Output of a DFT surrogate for real and hypothetical materials

[ML-r²SCAN+rVV10] Ge0.25Si0.27As0.24Se0.24 glass (remark: a learned potential made the glass): density = 4.22 g/cm³
[ML-r2SCAN meta-GGA] Fe0.5Mo0.06Si0.2B0.24 glass (remark: a learned potential made the glass): density = 6.64 g/cm³
[ML-r²SCAN+rVV10] Sn0.36Ta0.35In0.29O2.03 glass (remark: a learned potential made the glass): density = 7.24 g/cm³
[ML-r²SCAN+rVV10] amorphous Zn60Si20Hf20 oxide (remark: a learned potential made the glass): density = 5.82 g/cm³
[ML-r²SCAN+rVV10] Ge0.21Te0.73Se0.06 glass (remark: a learned potential made the glass): density = 5.35 g/cm³
[ML-r²SCAN+rVV10] amorphous S67Li21Na12 oxide (remark: a learned potential made the glass): density = 2.82 g/cm³
[ML-r2SCAN meta-GGA] amorphous Ti34B21Ta45 (remark: a learned potential made the glass): density = 10.84 g/cm³
[ML-r²SCAN+rVV10] Al0.5La0.26Si0.24O1.62 glass (remark: a learned potential made the glass): density = 3.96 g/cm³
[ML-r²SCAN+rVV10] amorphous Nb29Sr29Si24La18 oxide (remark: a learned potential made the glass): density = 4.54 g/cm³
[ML-r²SCAN+rVV10] amorphous In69Si23Zn8 oxide (remark: a learned potential made the glass): density = 5.79 g/cm³
[ML-r²SCAN+rVV10] amorphous Si69W31 oxide (remark: a learned potential made the glass): density = 3.47 g/cm³
[ML-r²SCAN+rVV10] non-crystalline SiZrAlOx (Si:Zr:Al = 71:23:6) (remark: a learned potential made the glass): density = 2.87 g/cm³
[ML-r2SCAN meta-GGA] amorphous Zr44Ni51Ti5 (remark: a learned potential made the glass): density = 7.49 g/cm³
[ML-r²SCAN+rVV10] amorphous Zn87Mg13 oxide (remark: a learned potential made the glass): density = 5.16 g/cm³
[ML-r²SCAN+rVV10] Ga0.07Se0.71S0.22 glass (remark: a learned potential made the glass): density = 3.81 g/cm³
[ML-r²SCAN+rVV10] Ga0.41Te0.28S0.31 glass (remark: a learned potential made the glass): density = 4.53 g/cm³
[ML-r2SCAN meta-GGA] Hf0.31Al0.15B0.54 glass (remark: a learned potential made the glass): density = 8.97 g/cm³
[ML-r²SCAN+rVV10] Ge0.29Sb0.15Te0.5S0.06 glass (remark: a learned potential made the glass): density = 5.47 g/cm³
[ML-r2SCAN meta-GGA] amorphous W58Si42 (remark: a learned potential made the glass): density = 13.29 g/cm³
[ML-r2SCAN meta-GGA] non-crystalline Ta0.68Cu0.26Ni0.06 (remark: a learned potential made the glass): density = 14.78 g/cm³
[ML-r²SCAN+rVV10] non-crystalline WHfYSiOx (W:Hf:Y:Si = 53:27:10:10) (remark: a learned potential made the glass): density = 5.95 g/cm³
[ML-r²SCAN+rVV10] LaTeOxNy glass (La:Te = 73:27, O:N = 27:73) (remark: a learned potential made the glass): density = 5.92 g/cm³
[ML-r²SCAN+rVV10] amorphous Ge51Si49 oxynitride with 47% N (remark: a learned potential made the glass): density = 3.65 g/cm³
[ML-r²SCAN+rVV10] In0.82Si0.09Ga0.09O1.545 glass (remark: a learned potential made the glass): density = 6.38 g/cm³